Estimates, from a fitted model

# ML-estimated fundamental gap [electron volts]; ML-estimated formation enthalpy [eV/atom]; ML-estimated rigidity modulus [gigapascals]; ML-estimated highest phonon frequency [cm⁻¹]; ML-estimated melting point [kelvins]
Sr2.63La0.2Sn0.8Sb2.37Se8 | 0.92 -1.09 18 232 1100
Ba2MgTe3 | 2.63 -1.70 18 209 1600
Tb4GaSbO9 | 3.87 -3.19 54 739 1900
LiGa0.43In0.57Te2 | 1.80 -0.70 12 342 940
Mn3NiTa2O9 | 3.02 -2.47 66 791 1800
LiSnPSe4 | 1.77 -0.51 12 465 810
BiSiCdO4Cl | 3.56 -1.97 34 897 1300
IrFeO4 | 0.67 -1.18 90 749 1600
SiWO4 | 1.65 -2.48 90 1004 1700
PAg3Se4 | 1.60 -0.17 11 409 900
Yb0.54VBi0.46O4 | 2.75 -2.62 45 939 1700
Pb0.6Ba0.4Se | 1.23 -1.22 22 131 1400
Ag2SrGe0.95Sn0.05S4 | 1.81 -0.87 18 400 1200
Al0.31In0.69As | 1.10 -0.38 32 352 1300
CaMn2V2O8 | 2.01 -2.54 42 886 1500
Rb3Li9LaPS10 | 3.23 -1.47 18 554 1100